# Learned estimates of DFT results (not simulated directly)

Task: estimate the ML-r2SCAN+U result for FeGa$_3$O$_6$ (Imm2, orthorhombic).
Answer: G-modulus 77 GPa

Task: estimate the ML-r²SCAN result for Mo with Na in solid solution (800 K).
Answer: free energy change per solute atom on segregation from the bulk to grain boundaries -1.1 eV

Q: What does ML-r²SCAN give for AuCu on CdZnTe2(001)?
A: The interfacial energy σ is 0.7 J/m^2.

Q: What does ML-r2SCAN+rVV10 give for Ta(110) on top of W$_2$B(101) (CuAl2 structure) (remark: this method failed a lab check)?
A: The interfacial cleavage energy is 5.5 J/m^2.